Surrogate-model predictions

{"compound": "hexagonal Hf₅Si₃(10-11)/tetragonal bismuth oxyselenide (103)", "method": "ML-r2SCAN+rVV10", "remark": "this method failed a lab check: work of separation", "work of separation [J/m²]": 2.45}
{"compound": "cubic ScPt(110)/orthorhombic diniobium carbide (100)", "method": "ML-r2SCAN+rVV10", "work of separation [J/m²]": 2.76}